Machine-learning estimates for possibly hypothetical materials (not calculations):

Compound; Functional; Unrelaxed W_sep [J/m2]
monolayer zirconium disulfide contacted by niobium(110); ML-r2SCAN+rVV10; 2.94
monolayer zirconium diselenide contacted by copper(110); ML-r2SCAN+rVV10; 1.13
monolayer phosphorene contacted by copper(110); ML-r2SCAN+rVV10; 1.67
monolayer indium monoselenide contacted by tantalum nitride (110); ML-r2SCAN+rVV10; 4.00
monolayer platinum disulfide contacted by iron(100); ML-r2SCAN+rVV10; 3.29
monolayer bismuth oxychloride contacted by titanium ditelluride; ML-r2SCAN+rVV10; 0.22
monolayer bismuth selenide contacted by zinc(101̄0); ML-r2SCAN+rVV10; 0.42
monolayer zirconium nitride chloride contacted by iridium ditelluride; ML-r2SCAN+rVV10; 0.22